Estimates, from a fitted model

Table. ML-estimated lattice parameter [nm].
Pr2Zn6Ni3 [P-62m] 0.707
YMg12 [I4/mmm] 1.015
DyMn10Sb2 [I4/mmm] 0.6167
Cs2Sn0.91In0.4I5.6 [Fm-3m] 1.198
K2Cu(SeO3)2 [R-3m] 0.692
TaGaRh [P-62m] 0.632
Sm2Zn6P3 [P-62m] 0.684
V2MnGe2 [P4/mbm] 0.745
Mn0.97Fe0.03B2 [P6/mmm] 0.3134
Ag0.97Au0.03Ge2P3 [F-43m] 0.671
Co2MnSn0.43Sb0.57 [Fm-3m] 0.5923
CoCuFeGa3 [Pm-3m] 0.3799
K3Dy0.4Er0.6Si2O7 [P63/mcm] 1.022
Sr2Au4.51Al4.49 [R-3c] 0.5512
CsAg7Se4 [P4/n] 1.230
Al2CrSe [I-42d] 0.4735
DyGaFe2 [Fm-3m] 0.6102
Ca2Mn3Bi2O2 [I4/mmm] 0.4156
BPt2 [Fm-3m] 0.4539
Mg0.9Sn0.1 [P63/mmc] 0.902
half-Heusler NdBiNi 0.655
Co0.2Fe3.8N [Pm-3m] 0.4482
Rb4LuSbF12 [Fm-3m] 0.820
LuGe3 [Pm-3m] 0.4282
Y2SbO2 [I4/mmm] 0.3826
CaCu2P2 [I4/mmm] 0.3922
Ca3Mo2O9 [R-3c] 0.857
Er4PdGa [F-43m] 1.108
Pd3SbAlS6 [R-3c] 0.912
Nb0.5Si0.5Cr2 [Fd-3m] 0.722
La2W [P63/mmc] 0.786
Ca1.3Pr0.7CoO4 [I4/mmm] 0.3858